Surrogate-model predictions

formula & method & remark & ideal work of separation [J/m2] \\
\hline
monoclinic InTaO$_{4}$(010) on top of cubic ZrO$_{2}$(110) & ML-r2SCAN+rVV10 & - & 1.77 \\
tetragonal Sr$_{2}$Nb$_{5}$O$_{9}$(001) on top of tetragonal Rb$_{2}$HgO$_{2}$(001) & ML-r2SCAN+rVV10 & this method failed a lab check: work of separation & 1.75 \\
rhombohedral Al$_{2}$O$_{3}$(01-12) on top of rhombohedral SmSI(0001) & ML-r2SCAN+rVV10 & - & 0.27 \\
full-Heusler Co$_{2}$FeAl(110) on top of cubic Nb$_{3}$Al$_{2}$C(110) & ML-r2SCAN+rVV10 & - & 3.56 \\
D8m W$_{5}$Si$_{3}$(100) on top of HfO$_{2}$(001) (Pbca) & ML-r2SCAN+rVV10 & this method failed a lab check: work of separation & 1.69 \\
C2/c Ta2O5(110) on R-3c GaF3(01-12) & ML-r2SCAN+rVV10 & - & 0.68 \\
tetragonal Nb$_{5}$Te$_{4}$(110) on top of hexagonal close-packed Os(10-10) & ML-r2SCAN+rVV10 & - & 2.5 \\
F-43m InAs(110) on F-43m ScNiBi(110) & ML-r2SCAN+rVV10 & - & 1.83 \\